Machine-learning estimates, not calculations

At the ML-DFT-HSE06 level, the Mg_Hf-P_O complex in polar orthorhombic HfO2 in Pca21 (remark: shallow levels aren't counted) shows a transition level (5+/3+) above Ev of 1.53 eV.
At the ML-DFT-HSE06 level, the Cl_C-Ti_Si complex in 4H-SiC in P63mc (remark: shallow levels aren't counted) shows a double donor level (2+/+) above Ev of 2.09 eV.
According to estimated DFT-HSE06, the Ag_Si-Cr_Si complex in diamond cubic Si (remark: shallow levels aren't counted) has a donor level (+/0) above Ev of 0.41 eV.
At the ML-predicted DFT-HSE06 level, the V_N-Be_i complex in wurtzite GaN in P63mc (remark: shallow levels aren't counted) shows a transition level (3+/+) above Ev of 1.56 eV.
At the ML-estimated DFT-HSE06 level, the Re_Al-Zr_Al complex in wurtzite AlN (remark: shallow levels aren't counted) shows a triple donor level (3+/2+) above Ev of 1.55 eV.
According to ML-predicted DFT-HSE06, the Zn_Al-Be_i complex in sapphire (Al2O3) (remark: shallow levels aren't counted) has a transition level (+/−) above Ev of 6.37 eV.
According to estimated DFT-HSE06, the Al_Mo-F_S complex in molybdenite (MoS2) in P63/mmc (remark: shallow levels aren't counted) has an acceptor level (0/−) above Ev of 0 eV.
According to surrogate DFT-HSE06, the Sr_Zr-Zn_Zr complex in monoclinic ZrO2 (remark: shallow levels aren't counted) has a transition level (2−/4−) above Ev of 2.22 eV.